Estimated by a model fitted to DFT

A nearest-neighbor Ga<sub>B</sub>–Ga<sub>B</sub> pair in hexagonal boron nitride was studied in estimated HSE06 hybrid DFT, where its E<sub>bind</sub> (Ga<sub>B</sub><sup>×</sup> + Ga<sub>B</sub><sup>×</sup> + h⁺ → (Ga<sub>B</sub>-Ga<sub>B</sub>)<sup>•</sup>, > 0 is attractive) equals 0.05 eV. Within ML-estimated HSE06 hybrid DFT, La on Ti's site next to Re on Ti's site in anatase TiO2 (I41/amd) is found to have an E<sub>bind</sub> (neutral pair from neutral constituents, > 0 is attractive) of 2.64 eV. Within surrogate HSE06 hybrid DFT, a nearest-neighbor S<sub>O</sub>–F<sub>i</sub> pair in monoclinic gallium sesquioxide is found to have an E<sub>bind</sub> (E<sub>F</sub> at midgap, > 0 is attractive) of 0.83 eV. A nearest-neighbor As<sub>O</sub>–N<sub>O</sub> pair in α-quartz silicon(IV) oxide was studied in estimated HSE06 hybrid DFT, where its E<sub>bind</sub> (As<sub>O</sub><sup>•</sup> + N<sub>O</sub><sup>×</sup> → (As<sub>O</sub>-N<sub>O</sub>)<sup>•</sup>, > 0 is attractive) equals 2.37 eV. N on P's site next to a vacancy of In in zinc-blende InP (F-43m) was studied in ML-estimated HSE06 hybrid DFT, where its E<sub>bind</sub> (N<sub>P</sub><sup>×</sup> + V<sub>In</sub>′ → (N<sub>P</sub>-V<sub>In</sub>)′, > 0 is attractive) equals 0.39 eV. Within ML-HSE06 hybrid DFT, a vacancy of Si next to interstitial Co in diamond cubic Si (Fd-3m) is found to have an E<sub>bind</sub> (V<sub>Si</sub><sup>×</sup> + Co<sub>i</sub><sup>•</sup> → (V<sub>Si</sub>-Co<sub>i</sub>)<sup>•</sup>, > 0 is attractive) of 1.15 eV. Within surrogate HSE06 hybrid DFT, a nearest-neighbor Zr<sub>Mo</sub>–C<sub>i</sub> pair in 2H-moly disulfide (P6<sub>3</sub>/mmc) is found to have an E<sub>bind</sub> (neutral pair from neutral constituents, > 0 is attractive) of 3.38 eV. Within ML-predicted HSE06 hybrid DFT, a nearest-neighbor Si<sub>Zn</sub>–Y<sub>In</sub> pair in indium gallium zinc oxide (P2/m) (ordered alloy phase) is found to have an E<sub>bind</sub> (Si<sub>Zn</sub><sup>••</sup> + Y<sub>In</sub><sup>×</sup> → (Si<sub>Zn</sub>-Y<sub>In</sub>)<sup>••</sup>, > 0 is attractive) of 0.1 eV.